Surrogate-model predictions

Compound & Space group & Case & Method & Remark & Result \\
\hline
wurtzite GaN & - & F substituting for N paired with interstitial Ga & estimated HSE06 & shallow levels aren't counted & ε(+1/0) measured down from the conduction band edge 0.18 eV \\
HfO2 & Pca21 & Ca on Hf's site next to Sc on Hf's site & ML-predicted HSE06 & shallow levels aren't counted & CBM-referenced depth of ε(0/-1) 5.12 eV \\
monoclinic ZrO2 & - & complex of the P_Zr substitutional defect and the N_O substitutional defect at nearest-neighbour separation & surrogate HSE06 & shallow levels aren't counted & transition level below conduction band (+6/+5) 4.49 eV \\
β-Si3N4 & - & Sn-on-Si substitution adjacent to substitutional Si on the N site & estimated HSE06 & shallow levels aren't counted & E_C − ε(+2/+1) 4.25 eV \\
zinc-blende ZnSe & F-43m & Si_Zn substitutional defect adjacent to O at an interstitial site & estimated HSE06 & shallow levels aren't counted & distance of the +2/0 level below the conduction band 0.51 eV \\
bulk 2H-WSe2 & - & Ga replacing a W atom next to Ta replacing a W atom & ML-estimated HSE06 & shallow levels aren't counted & -1/-2 transition level relative to the CBM (downward) 0.73 eV \\
tetragonal rutile SnO2 & - & Ti-on-Sn substitution in the first coordination shell of the As-on-O substitution & ML-estimated HSE06 & shallow levels aren't counted & charge transition level (+5/+3) below the conduction band minimum 1.84 eV \\
fluorite CaF2 & - & O on the F site next to an extra, interstitial N atom & surrogate HSE06 & shallow levels aren't counted & depth of the +2/+1 level below the CBM 7.03 eV \\